Surrogate-model predictions

compound; functional; remark; W_sep [J/m2]
Ca(110) [Fm-3m]/SrNbO₃(010) [Pnma] junction; ML-estimated r2SCAN+rVV10; -; 1.8
TiTe₂(0001) [P-3m1]/BaO(100) [Fm-3m] junction; ML-estimated r2SCAN+rVV10; this method failed a lab check: work of separation; 0.4
Cr₃C(001) [Pnma]/Ta(100) [Im-3m] junction; ML-estimated r2SCAN+rVV10; -; 5.3
MgAl₂Se₄(0001) [R-3m]/AgCuS(001) [Cmcm] junction; ML-estimated r2SCAN+rVV10; -; 0.3
YSi(010) [Cmcm]/Cr₂AlC(10-10) [P6₃/mmc] junction; ML-estimated r2SCAN+rVV10; -; 1.7
Pb(001) coating on CaMoO₄(112); ML-estimated r2SCAN+rVV10; this method failed a lab check: a work of adhesion's change between two substrates; 0.4
R-3m PtCoO2(0001) on P-3m1 HfS2(0001); ML-estimated r2SCAN+rVV10; this method failed a lab check: work of separation; 2.2
Fe(110) [Im-3m]/SrMg₂Sb₂(10-11) [P-3m1] junction; ML-estimated r2SCAN+rVV10; this method failed a lab check: work of separation; 1.5
F-43m InP(111)B on P63/mmc Na3P(0001); ML-estimated r2SCAN+rVV10; -; 1.2
MoO₂(001) [P4₂/mnm]/Pt₂Te₃(0001) [R-3m] junction; ML-estimated r2SCAN+rVV10; -; 0.8
Nb₅Si₃(100) [I4/mcm]/RbBr(100) [Fm-3m] junction; ML-estimated r2SCAN+rVV10; this method failed a lab check: work of separation; 0.6
R-3m Pt2Te3(0001) on Fm-3m Pt(110); ML-estimated r2SCAN+rVV10; -; 2.1
VH₂(111) [Fm-3m]/LaAlO₃(0001) [R-3c] junction; ML-estimated r2SCAN+rVV10; this method failed a lab check: work of separation; 0.8
Cu(111) coating on TiAl-terminated Ti₃AlC(001); ML-estimated r2SCAN+rVV10; this method has passed no lab check, and failed one on pairs that react; 3.1
Ir₃Si(110) [I4/mcm]/TiP₂S₆(100) [Fdd2] junction; ML-estimated r2SCAN+rVV10; this method failed a lab check: work of separation; 1.9
SrGeTeO₆(11-22) [P312]/GeSb₂Te₄(0001) [R-3m] junction; ML-estimated r2SCAN+rVV10; -; 0.3